Surrogate-model predictions

monoclinic HfO2 in P21/c, F on O's site next to P on Hf's site; estimated HSE06; binding energy (positive = bound) for F_O^• + P_Hf′ ⇌ (F_O-P_Hf)^×: 0.56 eV